Machine-learning estimates, not calculations

Crystal & Symmetry & Case & Method & Result \\
\hline
cuprite Cu2O & - & Cd on Cu's site next to interstitial Cr & estimated HSE06 & binding energy (positive if they attract) (between neutral defects) 0.67 eV \\
bixbyite In2O3 & Ia-3 & Ta at an In site beside Ge replacing an In atom & estimated HSE06 & binding energy (positive if they attract) (Ge_In(+1) + Ta_In(+2) → Ge_In–Ta_In(+3)) -0.49 eV \\
CaF2 & Fm-3m & W_Ca-V_Ca pair & surrogate HSE06 & E_B (neutral) 10.26 eV \\
polar orthorhombic HfO2 & - & single W atom replacing Hf paired with the Re-on-Hf substitution at nearest-neighbour distance & surrogate HSE06 & binding energy (positive if they attract) (Re_Hf(+1) + W_Hf(+2) → Re_Hf–W_Hf(+3)) -0.04 eV \\
wurtzite GaN & P63mc & nearest-neighbour configuration of substitutional Hf on the Ga site and one Be atom in an interstitial position & surrogate HSE06 & binding energy (positive if they attract) (Hf_Ga(+1) + Be_i(+2) → Hf_Ga–Be_i(+3)) -0.89 eV \\
Hf0.5Zr0.5O2 in hafnia's polar orthorhombic form, with Hf and Zr in alternate (001) planes & - & substitutional Ga on the Hf sublattice next to interstitial O & estimated HSE06 & binding energy (positive if they attract) (Ga_Hf(-3) + O_i(-2) → Ga_Hf–O_i(-5)) 0.01 eV \\
rutile GeO2 & - & complex of substitutional zirconium on the germanium sublattice and a Cu_i interstitial & estimated HSE06 & stabilization energy of the pair in Zr_Ge(0) + Cu_i(0) → Zr_Ge–Cu_i(0) 0.3 eV \\
corundum (Al2O3) & - & Be atom occupying an Al site paired with an extra, interstitial F atom & surrogate HSE06 & complex binding energy, Be_Al(+1) + F_i(0) → Be_Al–F_i(+1) 1.33 eV \\
monoclinic ZrO2 & - & W on Zr's site next to interstitial F & ML-predicted HSE06 & binding energy (positive if they attract) (between neutral defects) 2.6 eV \\
beta-Ga2O3 & C2/m & Mo at a Ga site next to interstitial Ni & surrogate HSE06 & charge-conserving binding energy for Mo_Ga(+1) + Ni_i(+1) → Mo_Ga–Ni_i(+2) -0.27 eV \\
InGaZnO4 & P2/m & complex of Ge substituting for In and Hf replacing a Ga atom, an ordered alloy & estimated HSE06 & fixed-charge binding energy for Ge_In(+1) + Hf_Ga(+1) → Ge_In–Hf_Ga(+2) -0.17 eV \\
alpha-quartz SiO2 & - & N_O-Se_O pair & surrogate HSE06 & binding energy at E_F = the valence band's top 1.34 eV \\
β-Si3N4 & - & Te occupying one N site in the first coordination shell of the Al-on-Si substitution & ML-predicted HSE06 & binding energy associated with Al_Si(0) + Te_N(+2) + h⁺ → Al_Si–Te_N(+3) 1.71 eV \\
rhombohedral LaAlO3 & - & interstitial N next to interstitial Na & estimated HSE06 & stabilization energy of the pair in N_i(0) + Na_i(+1) → N_i–Na_i(+1) 0.27 eV \\
wurtzite AlN & P63mc & complex of La occupying one Al site and one Re atom in place of a host Al atom at nearest-neighbour separation & ML-HSE06 & binding energy for La_Al(0) + Re_Al(+2) → La_Al–Re_Al(+2) 0.3 eV \\
hafnon, HfSiO4 & - & single Ti atom replacing Hf in the first coordination shell of Fe at a site normally held by Si & surrogate HSE06 & E_B (neutral) 0.38 eV \\